Output of a DFT surrogate (not calculations).

## TiN(001) on WO3(010) (monoclinic tungsten trioxide structure)
ML-r2SCAN+rVV10 results
remark: this method failed a lab check
ideal work of separation: 1.32 J/m^2